Machine-learned estimates follow: all values approximate what the named method would give, and none is a calculation or measurement. Some random noise has been added.

In this work, the best-site segregation energy (interface minus semiconductor interior) for Ge substituting for Si located at the Si(111)/YGa6 (relaxed from COD 1523759) boundary (remark: an idealized interface) at the ML-predicted r2SCAN level is 0.21 eV.
As for the Cr/Si(001) heterointerface hosting a single Mo interstitial (remark: an idealized interface), the best-site segregation energy with ML-predicted r2SCAN comes out at -2.3 eV.
The interfacial segregation energy (energy at the preferred interface site, taking the semiconductor interior as zero) obtained with ML-predicted r2SCAN for the Zn/SiGe(110) interface with the Te-on-Si substitution (remark: an idealized interface) is -1.6 eV.
The ML-predicted r2SCAN number for the interface segregation energy (lowest-energy interface site minus semiconductor bulk site) of an interstitial Mo atom at an interface site in the ErAs/Ge(110) stack (remark: an idealized interface) is -2.2 eV.
For one Sc atom in an interstitial position placed at the PdSn-on-Si(111) interface (remark: an idealized interface), the energy of segregation (dopant at the optimal interface site minus dopant in the semiconductor) expected from ML-predicted r2SCAN is about -2.27 eV.
Applied to the Sc interstitial at the interface between NiAs2 and Ge(001) (remark: an idealized interface), ML-predicted r2SCAN gives the best-site segregation energy as about -2.8 eV.
For one W atom in an interstitial position at the interface between CuTe and Si(001) (remark: an idealized interface), the dopant segregation energy at the ML-predicted r2SCAN level of theory is about -0.4 eV.
Q: What is the ML-predicted r2SCAN segregation energy (best interface site versus semiconductor bulk, negative values favour pile-up) for Al at an interstitial site sitting between the YRh film and the Si(001) surface (remark: an idealized interface)? A: about -2.8 eV.
Note on the Cu_i defect at the interface that Si(001) forms with NbGe2 (CrSi2 type) (remark: an idealized interface): segregation energy per atom (most stable interface position minus a position inside the semiconductor) with ML-predicted r2SCAN is -1.30 eV.
We consider As on the Si sublattice at the buried interface of Gd3Si5-covered Si(110) (remark: an idealized interface), for which the ML-predicted r2SCAN minimum segregation energy (interface minus semiconductor interior, at the most favourable site) is -0.8 eV.
If you need the bulk-to-interface transfer energy (dopant energy at the best interface site minus that in the semiconductor) for the amorphous ScTaO4/SiGe(001) interface with a single Na interstitial (remark: an idealized interface; a learned potential made the glass), ML-predicted r2SCAN gives -3.2 eV.
This section concerns an extra vanadium atom between lattice sites in the interfacial region of Pt2Si/Si(110) (remark: an idealized interface), whose energy of segregation (dopant at the optimal interface site minus dopant in the semiconductor) in ML-predicted r2SCAN is -1.36 eV.
Based on ML-predicted r2SCAN, the interfacial segregation energy for an interface between Nb3Ge and Ge(110) containing a single vanadium interstitial (remark: an idealized interface) is estimated at -3.9 eV.
For the minimum segregation energy (interface minus semiconductor interior, at the most favourable site) of one Mo atom in an interstitial position sitting between the Mo (bcc) film and the Si(001) surface (remark: an idealized interface), ML-predicted r2SCAN yields -2.6 eV.
In the case of a single P atom replacing Si at the interface of WNi4 on Si(111) (remark: an idealized interface), the segregation energy (final minus initial energy as the dopant leaves the semiconductor interior for the best interface site) from ML-predicted r2SCAN is about -1.56 eV.
